Estimates, from a fitted model

Recall: the ML-estimated atomic volume of Fe3Ba8F24 is 15.9 Å³/atom.

Recall: the ML-estimated Debye characteristic temperature of Be3Al2Ge6O18 is 634 K.

Recall: the ML-estimated band gap energy of Sm(AgTe)3 is 0.70 electron-volts.

Recall: the ML-estimated band gap energy of Ba3Br7NF28 is 3.3 electron-volts.